Throughout this document, values are a machine-learned model's estimates of what the named functional would produce, not calculations or measurements. Some random noise has been added.

Based on surrogate r2SCAN+rVV10, the relaxed work of adhesion for Cu3Au(111) on Al-terminated Ti2AlN(0001) with a sheet density of 4.0e14 Mg atoms per cm² trapped beneath the film (remark: this method has passed no lab check, and failed one on pairs that react) is estimated at about 2.6 J/m^2.
Question: For an overlayer of NiAl(110) on MoSi2(001) with 9.8e14 atoms/cm² of B at the buried interface (remark: not checked against measurements), what is the interfacial work of separation (both surfaces relaxed, impurity retained by the one that binds it more strongly) in surrogate DFT-r2SCAN? Answer: 2.0 J/m^2.
Surrogate DFT-HSE06 | a vacancy of O next to Zr on La's site in rhombohedral LaAlO3 (R-3c) | Eb for neutral pair from neutral constituents (isolated defects minus complex) | about 0.21 eV
Our surrogate DFT-HSE06 estimate of the binding energy (positive if they attract) (between neutral defects) for a vacancy of O next to interstitial O in cubic Y2O3 (Ia-3) is about 8.16 eV.
We report the surrogate DFT-HSE06 association energy for neutral pair from neutral constituents (> 0 is attractive) for Coᵢ-Mn(Ge) in diamond-cubic Ge (Fd3̄m, cubic) as 2.19 eV.
